Surrogate-model predictions

4H-SiC (#186), defect pair of oxygen incorporated on the carbon sublattice and gallium incorporated on the carbon sublattice ($\mathrm{O_{C}}$–$\mathrm{Ga_{C}}$)
functional: estimated HSE06 hybrid DFT
binding energy (positive if they attract) (Fermi level at mid-gap): 1.47 eV